Approximate values from a learned model

When the (12-32) surface of YAB [No. 155] is calculated with ML-r²SCAN, the specific surface energy is 1.3 J m⁻².